Values estimated by a neural network for known or invented materials (not first-principles results)

ScSn₂/AlN(0001) metal-semiconductor junction
functional: ML-DFT (r2SCAN)
interfacial energy: 1.30 J m-2